The numbers that follow are not calculations or measurements: all are machine-learned estimates of what the specified method would give. Some random noise has been added.

The predicted best-site segregation energy for Rh2Si on SiGe(001) with an extra Na atom between lattice sites at the interface (remark: an idealized interface), using ML-estimated r2SCAN, is -2.01 eV.
For a defect pair in hafnon, HfSiO4 with the Ti-on-Si substitution next to a single Pd atom replacing Hf (remark: all defects neutral), ML-estimated HSE06 gives the pairwise binding energy as 0.8 eV.
When the Pd(111)-on-Ta2O5(100) (B-type pentoxide structure) interface carrying 8.4 B atoms per square nanometre (remark: this method failed a lab check: a work of adhesion's change between two substrates) is treated with ML-estimated r2SCAN+rVV10, the work of adhesion (energy per area to part the interface into relaxed surfaces, leaving the impurity where the energy is lower) is about 1.1 J/m².
Within the ML-estimated HSE06 approximation, the binding energy (cost of moving the two defects far apart, all species neutral) for a single Sb atom replacing Si next to a substitutional Te atom in Si takes the value about 0.1 eV.
If ML-estimated r2SCAN+rVV10 is used for In(101) bonded to VN(001) (rock salt structure) with 9.0 atoms/nm² of N in between (remark: this method has passed no lab check, and failed one on pairs that react), the resulting relaxed separation work is 1.1 J/m2.
Our ML-estimated HSE06 estimate of the defect-pair binding energy for substitutional O on the N site next to the Pd interstitial in AlN (P63mc) (remark: all defects neutral) is 2.0 eV.
The bulk-to-interface transfer energy (dopant energy at the best interface site minus that in the semiconductor) for one Bi atom in place of a host Si atom at the interface that Si(001) forms with amorphous In0.8Nb0.2O1.7 (remark: an idealized interface; a learned potential made the glass), according to ML-estimated r2SCAN, is about -1.3 eV.
Note that the ML-estimated HSE06 neutral-state binding energy for a pair of adjacent defects in Ge comprising Cl on a host lattice site and substitutional F on the Ge site is about 2.17 eV.
We report the ML-estimated HSE06 pairwise binding energy for the As_Si substitutional defect as a nearest neighbour of the S_Si substitutional defect in Si (remark: all defects neutral) as 0.75 eV.
Density functional theory with ML-estimated r2SCAN puts the dopant segregation energy (best interface site relative to the semiconductor interior, negative if the interface is preferred) for interstitial S at the buried interface of Ni2Si (Co2Si type)-covered Ge(111) (remark: an idealized interface) at about -1.87 eV.
For a single N interstitial trapped by a vacant site bordered by three Ga in substitutional positions in germanium, the trapping energy (energy released when the neutral cluster binds one more neutral interstitial) at the ML-estimated HSE06 level of theory is 4.8 eV.
Result for an interface holding 9.0 B atoms per square nanometre between Fe(110) and Co-ended CoSi(111) (FeSi structure) (remark: this method has passed no lab check, and failed one on pairs that react), ML-estimated r2SCAN+rVV10 level, work of adhesion (energy per area to part the interface into relaxed surfaces, leaving the impurity where the energy is lower): 3.6 J/m2.
We report the ML-estimated HSE06 neutral-pair binding energy for a defect pair in SiGe, ordered as zinc blende (the real alloy is random) with one S atom in place of a host Ge atom next to interstitial O as 1.7 eV.
In ML-estimated HSE06, the defect-pair binding energy (all species neutral, positive for attraction) associated with Zr at an interstitial site taken up by a vacancy left by a missing N atom in cubic BN is 6.96 eV.
For a system consisting of one Se atom in place of a host Si atom directly beside Ru at a site normally held by Si in Si (remark: all defects neutral), the ML-estimated HSE06 pair binding energy is 1.8 eV.
For an interstitial Al atom at the junction of Mg2La (relaxed from COD 2206344) and Si(111) (remark: an idealized interface), the segregation energy per atom (most stable interface position minus a position inside the semiconductor) expected from ML-estimated r2SCAN is about -2.7 eV.
The entry for an interface between MnSi and SiGe(001) containing the Cu interstitial (remark: an idealized interface) records the ML-estimated r2SCAN interface segregation energy as -1.1 eV.
The value we adopt for the ML-estimated r2SCAN separation energy per unit area (after relaxation, impurity kept on the side that minimizes the energy) of the Pb(111)-on-molybdenum disilicide-type MoSi2(001) interface carrying Mg at a coverage of 1.22 ML (remark: not checked against measurements) is about 1.2 J/m².
